Surrogate-model predictions for materials that may not exist.

Formula, Method, Schottky barrier height for electrons [eV]
Pd(001) on MgF2(110) (rutile structure), ML-r2SCAN+rVV10 with HSE06 band edges, 3.41
TiN(001) coating on BaO(001), ML-r2SCAN+rVV10 with HSE06 band edges, 0.32
Ca(111) coating on Li2O(111), ML-r2SCAN+rVV10 with HSE06 band edges, 3.80
Cu(001) on CdF2(110) (fluorite structure), ML-r2SCAN+rVV10 with HSE06 band edges, 0.69